Surrogate-model predictions

I41/amd Zr9S2(001) on P4/mmm K2PdCl4(001) | estimated r2SCAN+rVV10 (remark: this method failed a lab check: work of separation) | work per unit area to separate the interface into two free surfaces: 1.77 J m-2
Pnma Sr2Ge(100) on Pna21 MgSiN2(010) | estimated r2SCAN+rVV10 | work per unit area to separate the interface into two free surfaces: 1.12 J m-2
LaCuO2(01-12)/Ba2CaWO6(110) interface | estimated r2SCAN+rVV10 | work per unit area to separate the interface into two free surfaces: 0.92 J m-2
Fm-3m TiN(100) on Cmcm Zr3AlN(010) | estimated r2SCAN+rVV10 | work per unit area to separate the interface into two free surfaces: 2.34 J m-2
Fm-3m Ni(100) on Pm-3m SrMg(111) | estimated r2SCAN+rVV10 | work per unit area to separate the interface into two free surfaces: 2.7 J m-2
P21/m ZrTe3(001) on Cmcm VB(001) | estimated r2SCAN+rVV10 | work per unit area to separate the interface into two free surfaces: 1.69 J m-2
NiGe(001)/Pd(110) interface | estimated r2SCAN+rVV10 | work per unit area to separate the interface into two free surfaces: 4.01 J m-2
I4/mmm Ba3In2O6(001) on F-43m ZnTe(100) | estimated r2SCAN+rVV10 | work per unit area to separate the interface into two free surfaces: 0.91 J m-2
P4/mmm TaRu(101) on Pm-3m NiAl(110) | estimated r2SCAN+rVV10 | work per unit area to separate the interface into two free surfaces: 4.19 J m-2
Pt(111)/Na2HgO2(110) interface | estimated r2SCAN+rVV10 (remark: this method failed a lab check: work of separation) | work per unit area to separate the interface into two free surfaces: 1.28 J m-2
Pm-3m HoTl(110) on Pnma PtSi(101) | estimated r2SCAN+rVV10 | work per unit area to separate the interface into two free surfaces: 2.81 J m-2
LuPd(100)/NaF(100) interface | estimated r2SCAN+rVV10 (remark: this method failed a lab check: work of separation) | work per unit area to separate the interface into two free surfaces: 0.43 J m-2
AlB2(0001)/NaHoS2(0001) interface | estimated r2SCAN+rVV10 (remark: this method failed a lab check: work of separation) | work per unit area to separate the interface into two free surfaces: 0.46 J m-2
Pb(111)/PtAs2(110) interface | estimated r2SCAN+rVV10 (remark: this method failed a lab check: work of separation) | work per unit area to separate the interface into two free surfaces: 1.38 J m-2
Pnma SrCaSi(001) on P4/mmm K2PdCl4(100) | estimated r2SCAN+rVV10 | work per unit area to separate the interface into two free surfaces: 1.06 J m-2
Pm-3m HoTl(110) on Cmc21 Ge2ON2(100) | estimated r2SCAN+rVV10 (remark: this method failed a lab check: work of separation) | work per unit area to separate the interface into two free surfaces: 3.31 J m-2
Tc(10-10)/KLaO2(10-14) interface | estimated r2SCAN+rVV10 (remark: this method failed a lab check: work of separation) | work per unit area to separate the interface into two free surfaces: 1.13 J m-2
BiTi8O7(010)/NdBO3(100) interface | estimated r2SCAN+rVV10 (remark: this method failed a lab check: work of separation) | work per unit area to separate the interface into two free surfaces: 1.46 J m-2
Y5Si3(10-10)/NbO(100) interface | estimated r2SCAN+rVV10 | work per unit area to separate the interface into two free surfaces: 2.97 J m-2
I4/mcm W5Si3(101) on C2/c SnNb2O6(100) | estimated r2SCAN+rVV10 (remark: this method failed a lab check: work of separation) | work per unit area to separate the interface into two free surfaces: 2.02 J m-2
Mg(0001)/YCuS2(100) interface | estimated r2SCAN+rVV10 (remark: this method failed a lab check: work of separation) | work per unit area to separate the interface into two free surfaces: 0.62 J m-2
TiAl(001)/GaGeTe(0001) interface | estimated r2SCAN+rVV10 (remark: this method failed a lab check: work of separation) | work per unit area to separate the interface into two free surfaces: 1.93 J m-2
SrTiO3(110)/trigonal Si3N4(10-10) interface | estimated r2SCAN+rVV10 | work per unit area to separate the interface into two free surfaces: 2.89 J m-2
OsAs2(010)/HgCdO2(11-1) interface | estimated r2SCAN+rVV10 | work per unit area to separate the interface into two free surfaces: 0.94 J m-2
I4/m Ti5Te4(100) on I4/mmm In(001) | estimated r2SCAN+rVV10 | work per unit area to separate the interface into two free surfaces: 0.76 J m-2
CoSi2(110)/cubic CdSe(110) interface | estimated r2SCAN+rVV10 (remark: this method failed a lab check: work of separation) | work per unit area to separate the interface into two free surfaces: 1.02 J m-2
Ta(111)/AlAs(111)A interface | estimated r2SCAN+rVV10 (remark: this method failed a lab check: work of separation) | work per unit area to separate the interface into two free surfaces: 3.4 J m-2
ScPtSb(100)/AgInTe2(001) interface | estimated r2SCAN+rVV10 | work per unit area to separate the interface into two free surfaces: 1.42 J m-2
MgGeN2(100)/BaTe2(112) interface | estimated r2SCAN+rVV10 | work per unit area to separate the interface into two free surfaces: 1.06 J m-2
FeAl6(100)/Ra(110) interface | estimated r2SCAN+rVV10 | work per unit area to separate the interface into two free surfaces: 1.55 J m-2
Pd(100)/Nb3Si2(110) interface | estimated r2SCAN+rVV10 | work per unit area to separate the interface into two free surfaces: 5.08 J m-2
IrGe4(10-11)/Ti3B4(001) interface | estimated r2SCAN+rVV10 | work per unit area to separate the interface into two free surfaces: 2.96 J m-2